Rough figures, taken from calculations and perturbed at random.

In this work, the n-type Schottky barrier height for β-Ga₂O₃(2̄01) covered by HfZn₂ (remark: this method failed its lab check) at the approximate r2SCAN with HSE06 band edges level is -0.5 eV.
This section concerns Au(111)/Zr-ended orthorhombic perovskite-structured CaZrO₃(010), whose n-type Schottky barrier height in approximate r2SCAN+rVV10 with HSE06 band edges is about 2.92 eV.
The entry for CuGaSe₂(103) [I4̄2d] covered by PdHg(110) [P4/mmm] (remark: this method failed a lab check: a barrier's change between two metals on one substrate) records the approximate r2SCAN+rVV10 with HSE06 band edges n-type Schottky barrier height as 0.9 eV.
We consider H-terminated diamond(111) covered by RhSi (remark: this method failed its lab check), for which the approximate r2SCAN with HSE06 band edges n-type Schottky barrier height is 4.5 eV.
For the n-type Schottky barrier height of Rh(111) on La2O3(0001) (A-type sesquioxide structure), approximate r2SCAN+rVV10 with HSE06 band edges yields about 2.9 eV.
The table lists the approximate r2SCAN+rVV10 with HSE06 band edges n-type Schottky barrier height for LaLuO₃(001) [Pnma] covered by TmAu(110) [Pm3̄m] (remark: this method failed a lab check: a barrier's change between two metals on one substrate; 4f levels left out) as 2.18 eV.
Next is Ti₀.₈Hf₀.₂O₁.₂₂N₀.₅₂/GaN (remark: a learned potential made the glass; this method failed a lab check: barrier for electrons), where approximate r2SCAN with hybrid band edges puts the electron tunneling barrier at about 0.30 eV.
Note on P6/mmm LaGa2(10-12) on F-43m SiC(100) (remark: this method failed a lab check: a barrier's change between two metals on one substrate): n-type Schottky barrier height with approximate r2SCAN+rVV10 with HSE06 band edges is about 0.75 eV.
Result for Si(110) covered by CaGe, approximate r2SCAN with HSE06 band edges level, n-type Schottky barrier height: 0.98 eV.
Based on approximate r2SCAN with HSE06 band edges, the n-type Schottky barrier height for β-Ga₂O₃(100) covered by GdSi₂ (remark: this method failed its lab check; 4f levels left out) is estimated at about 0.14 eV.
For 4H-SiC(0001) covered by YB₂ (remark: this method failed its lab check), approximate r2SCAN with HSE06 band edges gives the n-type Schottky barrier height as about 1.22 eV.
If approximate r2SCAN+rVV10 with HSE06 band edges is used for TiAl(101)/rutile-structured SnO₂(100) (remark: the interface didn't stay intact), the resulting n-type Schottky barrier height is about -0.74 eV.
Property: n-type Schottky barrier height; system: ZnTe(110) covered by NbPt₂ (remark: this method failed its lab check); approximate r2SCAN with HSE06 band edges value: 1.22 eV.
Approximate r2SCAN+rVV10 with HSE06 band edges predicts the n-type Schottky barrier height for GaGeTe(0001) [R3̄m] covered by CuAl₂(110) [I4/mcm] (remark: this method failed a lab check: a barrier's change between two metals on one substrate) to be about 0.21 eV.
The table lists the approximate r2SCAN+rVV10 with HSE06 band edges n-type Schottky barrier height for K(110)/TiO2-ended cubic perovskite-structured SrTiO₃(001) as 0.03 eV.
Modelling Au(111)/SrO-ended cubic perovskite-structured SrTiO₃(001) with approximate r2SCAN+rVV10 with HSE06 band edges, one finds that the n-type Schottky barrier height is 2.0 eV.
For PdTe on GaP(001) (remark: this method failed its lab check), the n-type Schottky barrier height expected from approximate r2SCAN with HSE06 band edges is 1.47 eV.
At the approximate r2SCAN with hybrid band edges level, the electron tunneling barrier for P₀.₉B₀.₁O₂.₄/Ge (remark: a learned potential made the glass; this method failed its lab check) is 4.62 eV.
